Surrogate-model predictions for possibly hypothetical materials

Task: estimate the ML-r2SCAN result for La20Al3In16Ga (P4/mmm).
Answer: unscreened intraband plasma energy 2.49 eV

Task: estimate the ML-r2SCAN result for TaVCSe2 (P3m1).
Answer: unscreened intraband plasma energy 2.23 eV

Q: What does ML-r2SCAN give for LaSi6In5 (C2/m)?
A: The unscreened intraband plasma energy is 3.19 eV.

Task: estimate the ML-r2SCAN result for Ta3Rh3Pt2 (Pmmm).
Answer: unscreened intraband plasma energy 4.57 eV

Q: What does ML-r2SCAN give for Ni2Te5As10Au3 (P-6m2)?
A: The unscreened intraband plasma energy is 3.19 eV.

Q: What does ML-r2SCAN give for Ba8RhPd5 (I-4)?
A: The unscreened intraband plasma energy is 2.14 eV.

Task: estimate the ML-r2SCAN result for Nb2Ru3Ge (P63/mmc).
Answer: unscreened intraband plasma energy 3.21 eV

Task: estimate the ML-r2SCAN result for Sr3Co2Sn4 (C2/m).
Answer: unscreened intraband plasma energy 1.82 eV

Q: What does ML-r2SCAN give for Ba2NiZn (Amm2)?
A: The unscreened intraband plasma energy is 2.84 eV.

Q: What does ML-r2SCAN give for BaAl6Ga4 (P-6m2)?
A: The unscreened intraband plasma energy is 5.14 eV.

Task: estimate the ML-r2SCAN result for Ni4Cu3Ga2 (P-3m1).
Answer: unscreened intraband plasma energy 5.41 eV

Q: What does ML-r2SCAN give for La2Ni3HgGa4 (P-4m2)?
A: The unscreened intraband plasma energy is 4.08 eV.

Q: What does ML-r2SCAN give for LaAl4In2Ag (P4/mmm)?
A: The unscreened intraband plasma energy is 3.81 eV.

Q: What does ML-r2SCAN give for Co7Al3 (C2/m)?
A: The unscreened intraband plasma energy is 5.56 eV.

Task: estimate the ML-r2SCAN result for Ba3NaLa8Sc4 (R-3m).
Answer: unscreened intraband plasma energy 1.96 eV

Q: What does ML-r²SCAN+rVV10 give for Ba4LaBi2SbAs (P4mm)?
A: The unscreened intraband plasma energy is 1.81 eV.

Q: What does ML-r2SCAN give for Na3Sr6TaAl5 (P4mm)?
A: The unscreened intraband plasma energy is 1.90 eV.

Q: What does ML-r2SCAN give for Ba2Mg4PdGa3 (P-4m2)?
A: The unscreened intraband plasma energy is 3.59 eV.

Q: What does ML-r2SCAN give for Sr8RhIr3Au3 (R-3m)?
A: The unscreened intraband plasma energy is 2.37 eV.

Q: What does ML-r2SCAN give for Ca5Pt2Ge (I4/mcm)?
A: The unscreened intraband plasma energy is 2.25 eV.

Q: What does ML-r2SCAN give for La2AgFe4Al3 (P-1)?
A: The unscreened intraband plasma energy is 2.24 eV.

Task: estimate the ML-r2SCAN result for ScPt3B (Cmm2).
Answer: unscreened intraband plasma energy 3.79 eV

Q: What does ML-r2SCAN give for W3TcSi8 (Cmcm)?
A: The unscreened intraband plasma energy is 2.80 eV.

Task: estimate the ML-r²SCAN+rVV10 result for Mo2TeSeS2 (P3m1).
Answer: unscreened intraband plasma energy 1.18 eV

Task: estimate the ML-r2SCAN result for CaLa2HfSb4 (P2/m).
Answer: unscreened intraband plasma energy 1.90 eV

Q: What does ML-r²SCAN+rVV10 give for La8As4Te3S (R-3m)?
A: The unscreened intraband plasma energy is 3.36 eV.

Q: What does ML-r2SCAN give for Nb2GeC (P63/mmc)?
A: The unscreened intraband plasma energy is 4.64 eV.

Q: What does ML-r2SCAN give for Sc2Ni3Ga2 (C2/m)?
A: The unscreened intraband plasma energy is 3.75 eV.

Task: estimate the ML-r2SCAN result for BaAu4Sn (C2/m).
Answer: unscreened intraband plasma energy 3.69 eV

Q: What does ML-r2SCAN give for Y3PdCu2In3 (P-62m)?
A: The unscreened intraband plasma energy is 3.75 eV.

Q: What does ML-r2SCAN give for Sr12MgTi2Al4In2 (R-3m)?
A: The unscreened intraband plasma energy is 1.22 eV.

Task: estimate the ML-r2SCAN result for Zr3Rh2Cu (P4/mmm).
Answer: unscreened intraband plasma energy 4.72 eV